Estimated by a model fitted to DFT

- BAs (space group F-43m), interstitial Br atom in the -1 charge state, zinc-blende: ML-predicted HSE06 migration barrier 1.79 eV
- C (space group Fd-3m), vanadium migration by the vacancy mechanism, diamond-cubic, on C's site, paired with a vacancy of C, charge +1: ML-predicted r2SCAN migration barrier 8.08 eV
- InGaAs2 (space group P-4m2), Al(i), q = +1, ordered zinc-blende: surrogate r2SCAN activation energy for migration 0.95 eV
- zinc-blende GaP, complex of a S_P substitution and Sb at a Ga site: estimated HSE06 (remark: shallow levels aren't counted) ε(+3/+1) above the valence band maximum 0.45 eV
- w-AlN, lithium in place of one aluminum atom paired with a Co_i interstitial: ML-estimated HSE06 pair binding energy at total charge -1 2.02 eV
- wurtzite ZnO, Se on O's site next to interstitial K: ML-estimated HSE06 binding energy for Se_O(0) + K_i(+1) → Se_O–K_i(+1) 0.14 eV
- SiGe, ordered as zinc blende (the real alloy is random), one Zr atom in place of a host Si atom next to one Ba atom in place of a host Ge atom: ML-estimated HSE06 binding energy of the complex formed via Ba_Ge(+1) + Zr_Si(0) → Ba_Ge–Zr_Si(+1) 0.6 eV
- beta-SiC, interstitial C next to interstitial Li: ML-HSE06 (remark: shallow levels aren't counted) transition level above valence band (+1/0) 1.27 eV
- monoclinic ZrO2, one As atom in place of a host O atom and an extra H atom between lattice sites side by side: surrogate HSE06 (remark: shallow levels aren't counted) transition level below conduction band (+6/+4) 3.56 eV
- Cu2O (space group Pn-3m), 1NN complex of Nb on the Cu sublattice with Ag substituting for Cu: ML-HSE06 (remark: shallow levels aren't counted) +2/+1 charge-state transition energy above the VBM 1.09 eV
- bulk 2H-WS2, nearest-neighbor pair of germanium in place of one tungsten atom and fluorine in place of one sulfur atom: estimated HSE06 energy released by the reaction F_S(+1) + Ge_W(-2) → F_S–Ge_W(-1) 1.76 eV
- MgO, -1 state of Al(i), rock-salt: ML-r2SCAN long-range migration barrier 1.24 eV